Approximate values from a learned model for real and hypothetical materials (not simulated directly)

Compound & Symmetry & Case & Functional & Remark & Trap level E_t − E_v (-1/0) [eV] \\
\hline
NpNa6O6 & R-3 & neptunium-on-sodium antisite & ML-HSE06 hybrid DFT & further charges may be stable & 3.9 \\
β-sodium tetrahydridoborate & P4_2/nmc & strontium incorporated on the sodium sublattice & ML-r²SCAN with HSE06 band edges & further charges may be stable & 7.3 \\
GaAlAs2 & R3m & Si on As's site & ML-r²SCAN with HSE06 band edges & further charges may be stable & 0.1 \\
TiB3O6 & P6_3cm & fluorine incorporated on the oxygen sublattice & ML-r²SCAN with HSE06 band edges & further charges may be stable & 3.1 \\
ordered WSe0.5S1.5 & Pm & nitrogen incorporated on the selenium sublattice & ML-DD-RSH-CAM & further charges may be stable & 0.1 \\
strontium thioindate (SrIn2S4) & P2_1/c & vacancy on the sulfur sublattice & ML-DD-RSH-CAM & further charges may be stable & 3.1 \\
Ti2Ca3O7 & Cmc2_1 & aluminum incorporated on the titanium sublattice & ML-r²SCAN with HSE06 band edges & further charges may be stable & 1.0 \\
BiSrSbO6 & P-31c & hydrogen in an interstitial position & ML-HSE06 hybrid DFT & further charges may be stable & 3.0 \\
YNaTe2 & R-3m & vacancy on the sodium sublattice & ML-r²SCAN+rVV10 with HSE06 band edges & further charges may be stable & 0.0 \\
SrKAs & P4/nmm & germanium incorporated on the arsenic sublattice & ML-r²SCAN with HSE06 band edges & further charges may be stable & 1.1 \\
ordered Ba0.75Ca0.25TiO3 & I4mm & potassium incorporated on the barium sublattice & ML-r²SCAN with HSE06 band edges & further charges may be stable & 0.4 \\
indium(II) oxide (InO) & P2_1/c & vacancy on the indium sublattice & ML-r²SCAN with HSE06 band edges & further charges may be stable & 0.8 \\
barium zinc tungstate (Ba2ZnWO6) & Fm-3m & zinc-on-tungsten antisite & ML-r²SCAN with HSE06 band edges & further charges may be stable & 1.2 \\
Sr2GeO3 & P2_12_12_1 & carbon incorporated on the oxygen sublattice & ML-HSE06 hybrid DFT & further charges may be stable & 1.8 \\
CdAg2GeTeSe3 & Cm & nitrogen incorporated on the tellurium sublattice & ML-r²SCAN+rVV10 with HSE06 band edges & further charges may be stable & 0.0 \\
barium carbonate (BaCO3) & Pmmn & potassium incorporated on the barium sublattice & ML-DD-RSH-CAM & further charges may be stable & 1.8 \\